Surrogate-model predictions for real and hypothetical materials.

Formula	Symmetry	Case	Method	E_vac − E_VBM [eV]
NaBe(SeO4)F(40-1) surface	C2/c, monoclinic	from the bulk band edges	ML-DFT-HSE06	9.77
NaCrV2O7(101) surface	P21, monoclinic	from the bulk band edges	ML-DFT-HSE06	8.05
K4Hf5Cl10O7(103) surface	I4/mmm, tetragonal	from the bulk band edges	ML-r²SCAN+rVV10	6.79
RbAc2CuS4	Cmcm	(001) surface, from the bulk band edges	ML-r²SCAN+rVV10	4.56
Cs2PdH6	Fm-3m	(110) surface, from the bulk band edges	ML-DFT-r2SCAN	5.65
BeCH2(10-10) surface	P63/mmc, hexagonal	from the bulk band edges	ML-DFT-r2SCAN	4.87
CsAgTeS3(010) surface	P21/c, monoclinic	from the bulk band edges	ML-r²SCAN+rVV10	5.00
MgMn2O4(001) surface	Imma, orthorhombic	from the bulk band edges	ML-r²SCAN+U	5.60
NaAlAsH	P63mc	(11-20) surface, from the bulk band edges	ML-DFT-r2SCAN	4.98
Y2ReO5	P4/n	(001) surface, from the bulk band edges	ML-DFT-HSE06	5.50
In2O3(010) surface	Pccn, orthorhombic	from the bulk band edges	ML-DFT-r2SCAN	7.32
Li2MgSiTe4(101) surface	I-42m, tetragonal	from the bulk band edges	ML-r²SCAN+rVV10	5.40